{"compound": "La₂NiO₃Sn₄", "space_group": "No. 115", "method": "ML-r²SCAN", "ε_2^inter(0.5 eV)": 20.5}
{"compound": "Pd₃AlS₆", "space_group": "No. 146", "method": "ML-r²SCAN", "ε_2^inter(0.5 eV)": 24.9}
{"compound": "LaCa₄Pd₅", "space_group": "No. 123", "method": "ML-r²SCAN", "ε_2^inter(0.5 eV)": 46}
{"compound": "Ca₆O₃TaF₂", "space_group": "No. 157", "method": "ML-r²SCAN", "ε_2^inter(0.5 eV)": 8.4}
{"compound": "Sc₃OsAl₃Ge₂", "space_group": "No. 189", "method": "ML-r²SCAN", "ε_2^inter(0.5 eV)": 15.6}
{"compound": "BaIr₂Si₂", "space_group": "No. 139", "method": "ML-r²SCAN", "ε_2^inter(0.5 eV)": 11.9}
{"compound": "Hf₁₉Al₄Zn₃Co₁₂Mo₂", "space_group": "No. 166", "method": "ML-r²SCAN", "ε_2^inter(0.5 eV)": 55}
{"compound": "Ca3MnGe2", "space_group": "Immm", "method": "ML-r²SCAN", "ε_2^inter(0.5 eV)": 5.1}
{"compound": "SrBi₄Pt₅", "space_group": "No. 123", "method": "ML-r²SCAN", "ε_2^inter(0.5 eV)": 67}
{"compound": "Y8SiPt3Te4", "space_group": "R-3m", "method": "ML-r2SCAN+rVV10", "ε_2^inter(0.5 eV)": 46}
{"compound": "SrS₂SnSb", "space_group": "No. 129", "method": "ML-r²SCAN", "ε_2^inter(0.5 eV)": 9.9}
{"compound": "LaNi₄Mg₂", "space_group": "No. 166", "method": "ML-r²SCAN", "ε_2^inter(0.5 eV)": 77}
{"compound": "Hf₃Mg₉Sc₃TiCu₃", "space_group": "No. 5", "method": "ML-r²SCAN", "ε_2^inter(0.5 eV)": 77}
{"compound": "Pd₅CuHg₃", "space_group": "No. 193", "method": "ML-r²SCAN", "ε_2^inter(0.5 eV)": 59}
{"compound": "Mn₂CrAg", "space_group": "No. 216", "method": "ML-r²SCAN", "ε_2^inter(0.5 eV)": 31.1}
{"compound": "Pd6UIn2", "space_group": "Fmmm", "method": "ML-r²SCAN", "ε_2^inter(0.5 eV)": 77}